Estimated by a model fitted to DFT

We ran estimated HSE06 on Li on Al's site next to interstitial Be in α-Al2O3 and found that its complex binding energy, Li_Al(0) + Be_i(+2) → Li_Al–Be_i(+2) is 1.12 eV.